{"compound": "KRh2O4", "space_group": "Pmmn", "method": "ML-r2SCAN meta-GGA", "ΔEf [eV atom⁻¹]": -1.15}
{"compound": "copper cadmium germanium sulfide", "space_group": "Pmn2₁", "method": "ML-r2SCANh", "static dielectric constant": 9.4}
{"compound": "Al₂O₂(O₂)", "space_group": "P1̄", "method": "ML-r2SCANh", "electronic dielectric constant": 2.78}
{"compound": "LaClO₂ (001) surface", "space_group": "P2₁/m", "method": "ML-r2SCAN meta-GGA", "valence band maximum below the vacuum level [eV]": 7.39}
{"compound": "KN₃(001) (I4/mcm) contacted by Ti₈C₅(011̄2) (R3̄m)", "method": "ML-r2SCAN+rVV10 with HSE06 band edges", "remark": "this method failed a lab check", "φBn [eV]": 2.54}
{"compound": "BiSb₇Se₁₂", "space_group": "C2/m", "system": "Bi vacancy defect", "method": "ML-r2SCAN+rVV10 with HSE06 band edges", "remark": "further charges may be stable", "ε(-1/0) − Ev [eV]": 0.00}
{"compound": "MgAl₂GeS₆", "space_group": "P3₁21", "method": "ML-r2SCAN meta-GGA", "remark": "without LO-TO splitting", "top zone-centre optical mode [cm⁻¹]": 498}
{"compound": "Y0.5Bi0.5ScO3/Sr0.5Ca0.5Zr0.5Ti0.5O3 on NdGaO3(001)", "method": "an ML model of a dielectric-dependent hybrid + SOC", "remark": "this method failed a lab check", "valence band step from Sr₀.₅Ca₀.₅Zr₀.₅Ti₀.₅O₃ to Y₀.₅Bi₀.₅ScO₃ [eV]": 1.37}